Machine-learning estimates for possibly hypothetical materials

[ML-r²SCAN+rVV10] amorphous Zr53Ta38Al9 oxide (remark: a learned potential made the glass): Young's modulus = 120 GPa
[ML-RPBE] Al2 In1 Mg1 Sr1 (100) [Imm2, no. 44]: adsorption energy of O by RPBE = -1.99 eV
[ML-r²SCAN] amorphous Y85B15 (remark: a learned potential made the glass): formation energy = 0.04 eV/atom
[ML-r²SCAN] Ca1 Cr1 Ga1 O4 (101) [P-1, no. 2]: surface energy = 1.26 J/m2
[an ML model of a dielectric-dependent hybrid with spin–orbit coupling] interface of β-Al0.25In0.25Ga1.5O3 with β-Ga1.5Al0.5O3, coherently strained to (001)-oriented β-Al0.75Ga1.25O3 (remark: this method failed a lab check): electron barrier from the first layer into the second = 0.45 eV
[ML-r²SCAN] amorphous Si0.76Ba0.16B0.08O0.43N0.913 (remark: a learned potential made the glass): static dielectric constant = 8.9
[ML-r²SCAN] H21 Hf1 La6 Ti2 [P-6m2, no. 187]: predicted band gap = 0.00 eV
[ML-r²SCAN+rVV10 with HSE06 band edges] film of tetragonal Y2BiO2(103) on cubic LaAlO3(100), fit 2 (remark: this method failed a lab check): electron barrier = 0.98 eV